According to ML-r2SCAN, Al$_3$Cu$_2$NiTi$_2$Sc (Amm2) has a lowest bulk plasmon energy of 15.5 eV.
According to ML-r2SCAN, Y$_4$Nb$_2$SiAu (P$\bar{3}$m1) has a lowest bulk plasmon energy of 13.7 eV.